Estimates, from a fitted model

Columns: ML-estimated elastic constant c12 [gigapascals]; ML-estimated volume per atom V₀ [Å^3]; ML-estimated highest phonon frequency [cm^-1]; ML-estimated bulk modulus B [gigapascals]; ML-estimated Debye temperature [kelvins]
Rb3MgBrF4 is 20 21 423 32 260
F2 is 3.6 15.2 1108 4.0 160
MnTiTe2S2 is 26 22 341 40 230
Ti0.95Nb0.05B1.97 is 58 8.6 882 250 1200
cubic Fe0.3Cu0.7 (Fm-3m) is 120 12.1 272 130 350
SSi3 is 29 20 549 39 400
PbO1.98S0.02 is 110 13.8 694 140 300
CsCuF3 is 22 17.0 518 30 230
NdB2Ir2C is 190 12.8 1167 230 340
Nb0.6Ta0.4 is 140 18.1 214 180 260
TiB1.57Pt0.4 is 120 10.1 774 240 670
Hf6N20Si9 is 160 11.3 1056 200 580
HfN0.0291C0.9409 is 110 12.7 518 250 570
AgCdF3 is 58 14.2 417 72 250
Co3Ge is 140 11.4 275 190 390
Ca5P12Co19 is 90 13.0 428 150 480
Co2.85SiRh0.15 is 170 11.0 378 220 430
Pd0.98Sr0.02O2 is 160 10.8 634 180 440
La3Al3Pd is 36 25 293 62 260
cubic Pr0.04Zr0.96C0.94 (Fm-3m) is 100 13.5 517 220 680
OPd12 is 150 14.4 277 190 270
Ba3ZrO5 is 58 18.1 623 90 330
TmAlCu2 is 73 16.3 268 100 300
KBi2ClO6 is 22 17.1 878 34 210
tetragonal La0.4Gd0.6Au0.947Sb2 (P4/nmm) is 62 25 159 74 200
Ti5B2Si is 78 13.5 640 160 650
Cu0.1Mg0.9 is 25 22 277 40 370
CrCl6 is 6.0 26 513 10 170
BaI2F2 is 16 29 341 25 150
Ce0.34Gd0.66 is 22 34 137 30 150
zinc hydride (ZnH2) is 20 11.1 1785 23 330
Cu0.85Au0.15 is 130 12.6 238 150 300